Properties predicted by machine learning for known or invented materials (not simulated directly):

Ti2Fe2O7 (Fd-3m), neutral O vacancy, O-rich | ML-r2SCAN+U | formation enthalpy: 2.4 eV
Al2Cr10In3Te5 (P63/mmc), neutral Cr vacancy, Cr-rich | ML-r²SCAN | formation enthalpy: 0.1 eV